1. Cs4LaSb3Pd4O12 [C2/m]: ML-HSE06 electronic dielectric constant 3.89
2. Dy3Sc2Ga3O12 [P3c1]: ML-HSE06 electronic dielectric constant 3.83